Estimates, from a fitted model

# ML-estimated band gap E_g [electronvolts]; ML-estimated Debye temperature [kelvin]
Dy0.4Er0.6O4V | 3.6 414
Sn0.9Cu0.1S2 (P-3m1) | 1.6 240
N4Nd | 3.1 348
La4O16Rb2Te3Tm2 | 3.8 285
Cu1.7Ni0.3O | 2.4 209
Bi2NiO6 | 1.1 369
AgBiSe4Zr | 0.77 174
PS2Se2Tb | 2.4 228
ClOP | 4.9 197
Ag0.98K0.02CuO2 | 1.0 229
Cu2ZnSn0.3Si0.7S4 (I-4) | 2.4 339
In0.24Ga0.9As0.76P0.1 | 1.1 300
EuMg4Be4Sb2As4 | 0.66 316
Zn0.951Cu0.0141S0.4Se0.6 | 2.8 290
GeTe0.98Zr0.02 | 0.65 215
H1.6Na0.4TiSiO5 | 3.8 587